Machine-learning estimates, not calculations

[ML-estimated r2SCAN+rVV10] Nb2B3 (010) on a cubic GaN (100) substrate (remark: this method failed a lab check: work of separation): work of separation = 5.1 J/m²
[ML-estimated r2SCAN+rVV10] Sn (101) on a TiW (110) [bcc (110)] substrate: work of separation = 3 J/m²
[ML-estimated r2SCAN+rVV10] Pa-3 PtAs2(110) on Pm-3m Ca3BiN(110): work of separation = 1.2 J/m²
[ML-estimated r2SCAN+rVV10] Ti2O (0001) on an Ir (111) substrate: work of separation = 6.6 J/m²
[ML-estimated r2SCAN+rVV10] I4/mmm Pt2Si(112) on Cmcm Pd3S(110): work of separation = 2.8 J/m²
[ML-estimated r2SCAN+rVV10] Sc (0001) in contact with Sn-terminated Zr2SnC (0001) (remark: this method has passed no lab check, and failed one on pairs that react): work of separation = 3.3 J/m²
[ML-estimated r2SCAN+rVV10] ScPd3 (111) on a NbTe2 (20-1) substrate: work of separation = 1.6 J/m²
[ML-estimated r2SCAN+rVV10] FeAl6 (001) on a ZnV2O6 (201) substrate (remark: this method failed a lab check: work of separation): work of separation = 2.7 J/m²
[ML-estimated r2SCAN+rVV10] Sb2Te (0001) on a LaSe (100) substrate: work of separation = 0.9 J/m²
[ML-estimated r2SCAN+rVV10] Ni2Si (100) on a HfSi2 (001) substrate: work of separation = 4 J/m²
[ML-estimated r2SCAN+rVV10] SmRh (100) on a ZrS (001) substrate: work of separation = 2.3 J/m²
[ML-estimated r2SCAN+rVV10] P63/mmc Ti2AlC(0001) on Fd-3m YIr2(110): work of separation = 4.9 J/m²
[ML-estimated r2SCAN+rVV10] PbF2 (110) on a ferroelectric orthorhombic HfO2 (110) substrate: work of separation = 1.5 J/m²
[ML-estimated r2SCAN+rVV10] Fm-3m LiCl(100) on Fm-3m ScN(100): work of separation = 0.4 J/m²
[ML-estimated r2SCAN+rVV10] Pnma SrSnO3(010) on Pbam PbZrO3(001): work of separation = 2.7 J/m²
[ML-estimated r2SCAN+rVV10] RuP2 (010) on a FeAs2 (010) substrate: work of separation = 3.6 J/m²